crystal	method	remark	n-SBH [eV]
I41/amd molybdenum monoboride (001)/I4/mmm barium orthostannate (001), fit 2	ML-r²SCAN+rVV10 with HSE06 band edges	this method failed a lab check	1.26
P-3m1 SiTe2(0001) on I-42d AgGaTe2(101), fit 2	ML-r²SCAN+rVV10 with HSE06 band edges	this method failed a lab check	0.80